Predictions of a model fitted to DFT for materials that may not exist:

Within ML-r2SCAN meta-GGA, Cu$_3$Pd$_2$PtO$_9$ (No. 47) is found to have a spin polarization ratio at the Fermi energy (absolute value) of 37 %. Within ML-r2SCAN meta-GGA, AuSn$_5$Ge (No. 6) is found to have a second-order elastic constant C$_{11}$ of 79 GPa. Within ML-r2SCAN meta-GGA, SrNbTlCdO$_6$ (No. 201) is found to have an n-type DOS effective mass of 0.4 m_e. CaRuTaO$_6$ (No. 149) was studied in ML-r2SCAN and HSE06, where its below-bandgap Fresnel reflectance equals 0.14. Within ML-r2SCAN + SOC, PbZr2O6 (P42/nmc) is found to have a VB spin splitting of 0.0 meV. tetragonal Cu$_2$WS$_4$(001)/tetragonal SnO$_2$(110) was studied in ML-r2SCAN+rVV10, where its shortest distance across the interface equals 2.8 Å. BaIrCuAl5 (P2221) was studied in ML-r2SCAN meta-GGA, where its Im ε$_{inter}$ at ħω = 1 eV equals 32. Within ML-r2SCAN+rVV10, the (10-1) surface plane of (NH$_4$)$_2$PaF$_7$ (No. 14) is found to have a half the trace of the surface stress tensor (tensile positive) of 0.2 N/m.